Estimates, from a fitted model

Columns: ML-estimated fundamental band gap [electronvolts]; ML-estimated bulk modulus B [gigapascals]; ML-estimated melting point [kelvin]
GdCoN3 0.87 140 1445
Cu4Si0.94Ge0.06P8 1.54 95 1128
Er2PbPdO5 1.96 139 1931
Ho3Mg0.5SiS6.3O0.7 2.86 83 1601
K2Er2Sb2S9 2.03 30.3 1064
TbHWO5 3.76 103 1391
RbInTe2 1.88 17.4 1044
PPd3O5F 2.05 103 1264
Co12S13F4 0.86 94 1287
Cd0.98Be0.02Te 1.57 42.2 1269
Hf2ZrN4 1.52 224 2712
NaYSe2 3.23 40.9 1698
Eu2MnSeS3 1.47 66 1558
CeFe3B4O12 2.43 167 1496
Sr1.9Ba0.1Mn2Sb2O 0.69 49.0 1478
Na3K2CuSe6 1.55 20.6 751